Task: estimate the ML-r²SCAN result for melt-quenched amorphous 63HfO2–26.5TiO2–5.5Sc2O3–5Lu2O3 (mol%) (remark: a learned potential made the glass).
Answer: static dielectric constant 20.7

Q: What does ML-r²SCAN give for melt-quenched amorphous Ge36Sb29Te25Se10 (remark: a learned potential made the glass)?
A: The static dielectric constant is 33.7.

Task: estimate the ML-r²SCAN result for amorphous In85Hf9Ga4Si2 oxide (remark: a learned potential made the glass).
Answer: static dielectric constant 16.3

Q: What does ML-r²SCAN give for melt-quenched amorphous 83.7SnO2–14Ga2O3–2.3In2O3 (mol%) (remark: a learned potential made the glass)?
A: The static dielectric constant is 14.1.

Task: estimate the ML-r²SCAN result for amorphous C58Fe29H13 at 2.649 g/cm³ (remark: a learned potential made the glass).
Answer: static dielectric constant 14.3

Task: estimate the ML-r²SCAN result for amorphous Co44S48Te8 (remark: a learned potential made the glass).
Answer: static dielectric constant 16.3

Task: estimate the ML-r²SCAN result for melt-quenched amorphous 58.7Ta2O5–20.6HfO2–12.7ZrO2–7.9TiO2 (mol%) (remark: a learned potential made the glass).
Answer: static dielectric constant 19.2

Task: estimate the ML-r²SCAN result for amorphous In79Mo11Ga10 oxide (remark: a learned potential made the glass).
Answer: static dielectric constant 16.9

Q: What does ML-r²SCAN give for melt-quenched amorphous Hf0.92Y0.08O1.377N0.388 (remark: a learned potential made the glass)?
A: The static dielectric constant is 21.8.

Task: estimate the ML-r²SCAN result for melt-quenched amorphous Al0.63Ti0.37O1.045N0.427 (remark: a learned potential made the glass).
Answer: static dielectric constant 16.2

Q: What does ML-r²SCAN give for amorphous Y52Bi21Zr17Al10 oxide (remark: a learned potential made the glass)?
A: The static dielectric constant is 20.6.

Task: estimate the ML-r²SCAN result for melt-quenched amorphous 27.7Ga2O3–37.8GeO2–27WO3–7.4In2O3 (mol%) (remark: a learned potential made the glass).
Answer: static dielectric constant 9.4

Q: What does ML-r²SCAN give for amorphous Hf42Se33Te25 (remark: a learned potential made the glass)?
A: The static dielectric constant is 19.3.

Task: estimate the ML-r²SCAN result for melt-quenched amorphous Si0.79Sr0.14Ba0.07O1.131N0.44 (remark: a learned potential made the glass).
Answer: static dielectric constant 7.6

Task: estimate the ML-r²SCAN result for amorphous Co80Ge12Al8 oxide (remark: a learned potential made the glass).
Answer: static dielectric constant 12.1

Q: What does ML-r²SCAN give for amorphous Si61Ca20Zr19 oxynitride with 7% N (remark: a learned potential made the glass)?
A: The static dielectric constant is 8.6.